Estimates, from a fitted model

For each compound: ML-estimated band gap [eV]; ML-estimated static dielectric constant; ML-estimated modulus of compression [gigapascals]; ML-estimated thermal conductivity k [W/(m K)]
Cr2Bi8S15 0.67 59 41.5 0.72
Ag9 S7 Sb3 Se3 Tl2 1.5 23.2 31.1 0.198
AgYO3 1.9 12.7 132 4.50
Br2 Ce1 F7 P1 3.9 5.00 17.6 1.12
Ca1 O4 Y2 5.7 19.0 121 2.91
Ba3Ta2BeO9 4.2 23.0 136 2.43
Cu2 Mg1 P2 S6 2.6 8.5 45.7 1.61
O8 Rb1 Sc1 W2 4.4 8.5 33.9 2.56
Ga2TeRuO6 [C2/m] 2.0 13.6 111 3.18
Hg1 K1 Sb1 Se3 1.7 18.3 20.3 0.460
LaCu0.4Te1.85Se0.15 [Pbcm] 0.69 21.1 55 0.87
O9 Sr3 Te1 Y2 4.2 16.1 139 2.40
CuIn0.8Al0.2Se2 1.2 11.2 58 2.68
Ba3 Se1 Te2 3.1 10.8 35.1 3.12
Ba1 Cr6 Sm2 Te16 Zn3 0.23 17.3 48.1 0.79
PrRh0.9As0.1O3 1.4 16.9 173 3.04
CsSiYS4 3.8 9.8 25.4 1.11
Cu3 Hf2 Na1 O6 3.4 10.3 128 2.97
Pb0.38Si0.02Ca0.3Sr0.3MoO4 3.5 14.1 74 1.84
Cs2Ba0.74Sr0.26P2O7 6.7 8.4 36.3 0.97
H3 Ni1 Rb1 2.5 8.8 28.1 15.1
Ni0.4Mg0.6O 3.9 9.9 168 13.8
Co1 Dy1 S3 0.70 17.9 88 2.32
Cl6 K1 Rb2 Y1 6.6 6.5 17.0 1.02